## Pd2La3Ge7 (R-3m, no. 166)
ML-DFT (r2SCAN) results
CIELAB lightness: 81.2

## Ru3Ta (Pmmn, no. 59)
ML-DFT (r2SCAN) results
lattice vibrational free energy at 1000 K: -390 meV atom⁻¹